Surrogate-model predictions

We ran ML-r2SCAN+rVV10 on CsCl-type YAg(100) deposited on cubic BeSe(100) (remark: this method failed a lab check: work of separation) and found that its W$_{sep}$ is 2.13 J/m^2.